Estimates from a network trained on simulations for known or invented materials

When the Zn0.375Cd0.625Se/ZnTe heterojunction grown on InP(001) is calculated with ML-HSE06 with spin–orbit coupling (remark: this method failed a lab check), the electron barrier from the first layer into the second is 1.3 eV.
We ran ML-HSE06 with spin–orbit coupling on the CdS0.375Te0.625/MgSe0.75Te0.25 heterojunction grown on Cd0.5625Mg0.4375Te(001) (remark: this method failed a lab check) and found that its electron barrier from the first layer into the second is 0.9 eV.
When the Zn0.875Mg0.125Se/Hg0.4375Zn0.5625S heterojunction grown on GaAs(001) is calculated with ML-HSE06 with spin–orbit coupling (remark: this method failed a lab check), the electron barrier from the first layer into the second is -0.9 eV.
We ran ML-HSE06 with spin–orbit coupling on In0.4375Ga0.5625Sb/In0.9375Al0.0625As0.75P0.25 on InP(001) (remark: this method failed a lab check) and found that its electron barrier from the first layer into the second is -0.6 eV.
We ran ML-HSE06 with spin–orbit coupling on the Cd0.625Mg0.375Se/ZnTe heterojunction grown on In0.0625Ga0.9375Sb(001) (remark: this method failed a lab check) and found that its electron barrier from the first layer into the second is 1.0 eV.
When the Al0.0625Ga0.9375As/InAs0.1875P0.8125 heterojunction grown on GaAs(001) is calculated with ML-HSE06 with spin–orbit coupling (remark: this method failed a lab check), the electron barrier from the first layer into the second is -0.3 eV.
When the In0.125Ga0.875P/AlAs0.6875P0.3125 heterojunction grown on AlAs0.25P0.75(001) is calculated with ML-HSE06 with spin–orbit coupling (remark: this method failed a lab check), the electron barrier from the first layer into the second is -0.4 eV.
When the GaAs0.3125Sb0.6875/In0.25Al0.75Sb heterojunction grown on InAs(110) is calculated with ML-HSE06 with spin–orbit coupling (remark: this method failed a lab check), the electron barrier from the first layer into the second is 0.7 eV.
When the AlAs0.9375P0.0625/Al0.3125Ga0.6875As0.625P0.375 heterojunction grown on GaAs(001) is calculated with ML-HSE06 with spin–orbit coupling (remark: this method failed a lab check), the electron barrier from the first layer into the second is 0.2 eV.
We ran ML-HSE06 with spin–orbit coupling on Si0.125Ge0.875/Si0.78125Ge0.21875 on Si0.5Ge0.5(001) (remark: this method failed a lab check) and found that its electron barrier from the first layer into the second is -0.5 eV.
When the Si0.875Ge0.125/Si0.34375Ge0.65625 heterojunction grown on Ge(110) is calculated with ML-HSE06 with spin–orbit coupling (remark: this method failed a lab check), the electron barrier from the first layer into the second is 0.3 eV.
When the InAs/In0.625Ga0.375As heterojunction grown on In0.375Al0.625Sb(001) is calculated with ML-HSE06 with spin–orbit coupling (remark: this method failed a lab check), the electron barrier from the first layer into the second is 0.0 eV.
When the Al0.6875Ga0.3125As0.875P0.125/Al0.375Ga0.625As0.6875P0.3125 heterojunction grown on Ge(110) is calculated with ML-HSE06 with spin–orbit coupling (remark: this method failed a lab check), the electron barrier from the first layer into the second is 0.1 eV.
We ran ML-HSE06 with spin–orbit coupling on In0.8125Ga0.1875As/AlAs0.625Sb0.375 on GaAs(001) (remark: this method failed a lab check) and found that its electron barrier from the first layer into the second is 0.6 eV.
When the In0.875Ga0.125As/In0.5Al0.25Ga0.25As0.9375Sb0.0625 heterojunction grown on Si0.03Ge0.97(110) is calculated with ML-HSE06 with spin–orbit coupling (remark: this method failed a lab check), the electron barrier from the first layer into the second is 0.4 eV.
When the In0.3125Al0.6875P/In0.25Ga0.75As0.4375P0.5625 heterojunction grown on GaAs(110) is calculated with ML-HSE06 with spin–orbit coupling (remark: this method failed a lab check), the electron barrier from the first layer into the second is 0.0 eV.
We ran ML-HSE06 with spin–orbit coupling on the In0.5Ga0.5As/Cd0.6875Mg0.3125Se heterojunction grown on Zn0.625Cd0.375Se(001) (remark: this method failed a lab check) and found that its electron barrier from the first layer into the second is 0.2 eV.
When InAs/In0.4375Al0.5625As0.8125Sb0.1875 on AlSb(001) is calculated with ML-HSE06 with spin–orbit coupling (remark: this method failed a lab check), the electron barrier from the first layer into the second is 0.7 eV.
When Zn0.75Mg0.25S0.4375Te0.5625/GaAs0.4375Sb0.5625 on InP(001) is calculated with ML-HSE06 with spin–orbit coupling (remark: this method failed a lab check), the electron barrier from the first layer into the second is -0.4 eV.
We ran ML-HSE06 with spin–orbit coupling on the In0.25Al0.6875Ga0.0625As/In0.1875Al0.8125As heterojunction grown on GaAs(001) (remark: this method failed a lab check) and found that its electron barrier from the first layer into the second is -0.1 eV.
When the In0.8125Ga0.1875As/In0.375Al0.625As0.6875Sb0.3125 heterojunction grown on In0.4375Al0.5625As(001) is calculated with ML-HSE06 with spin–orbit coupling (remark: this method failed a lab check), the electron barrier from the first layer into the second is 0.9 eV.
We ran ML-HSE06 with spin–orbit coupling on InAs/In0.4375Al0.4375Ga0.125As on InP(001) (remark: this method failed a lab check) and found that its electron barrier from the first layer into the second is 0.6 eV.
When the Ge0.90625Sn0.09375/Si0.71875Ge0.28125 heterojunction grown on Si0.5Ge0.5(001) is calculated with ML-HSE06 with spin–orbit coupling (remark: this method failed a lab check), the electron barrier from the first layer into the second is -0.3 eV.
When the In0.1875Al0.625Ga0.1875As/In0.3125Al0.6875P heterojunction grown on GaAs(001) is calculated with ML-HSE06 with spin–orbit coupling (remark: this method failed a lab check), the electron barrier from the first layer into the second is -0.3 eV.